Learned estimates of DFT results for real and hypothetical materials (not calculations):

At the ML-r²SCAN shifted to the HSE06 gap level, GaInAlScS6 (space group P-1) shows a birefringence at 589 nm of 0.114. According to ML-r²SCAN+rVV10 and r²SCAN, NaCe5S8 (space group I-4) has a max. thickness-shear k² of 3.8 %. At the ML-r²SCAN level, Zn2FrCs3H8 (space group P-3m1) shows a c-axis hole mass mh,c of 1.30 m_e. At the ML-r²SCAN level, YGd7O12 (space group I212121) (at 300 kelvin) shows a phonon thermal conductivity of 9.6 W/(m K). At the ML-r²SCAN+U shifted to the HSE06 gap level, CoMn5ScCaB3O19 (space group P-1) shows a theoretical maximum power conversion efficiency of a 0.5 μm thick solar cell from direct absorption of 9.9 %. According to ML-r²SCAN, AlLiKSeS2 (space group Cmcm) has a vibrational contribution to the free energy at 200 K of 19.1 meV atom⁻¹. At the ML-r²SCAN+rVV10 level, ZrRhTe4 (space group P-3m1) shows a cohesive energy of 4.31 eV/atom. According to ML-r²SCAN+rVV10, PbFCl-type lanthanum fluorosulfide (at 300 kelvin) has a heat-capacity-weighted relative anharmonic linewidth (% of phonon frequency) of 2.18. According to ML-HSE06, Zr6Y5AcNa3N15 (space group Pmm2) has a predicted Eg^SOC of 1.22 eV. At the ML-r²SCAN level, mercury pyroantimonate pyrochlore (at 300 kelvin) shows a phonon thermal conductivity of 6.0 W/(m K). According to ML-r²SCAN+rVV10, Mg2Be9Zn3Pb6S20 (space group C2/c) has a vl of 4.62 km s⁻¹. According to ML-r²SCAN, TiYN2 (space group P4/nmm) has an Im ε_inter at ħω = 2 eV of 3.87. According to ML-r²SCAN+SOC, Ag6Ga4Na2Br5F15 (space group C2/c) has a magnitude of the valence-band spin splitting of 0.00 meV. According to ML-r²SCAN+rVV10, Tl4RbBr5 (space group Immm) has a predicted spin-orbit-corrected direct band-gap energy of 2.53 eV. According to ML-r²SCAN+rVV10 and r²SCAN, tellurium disulfide (space group C2) has a maximum longitudinal piezoelectric voltage coefficient g33* of 386 mV m/N. According to ML-r²SCAN, Ga2Zr4La (space group P42/mnm) has an Im ε_inter at ħω = 5 eV of 7.54.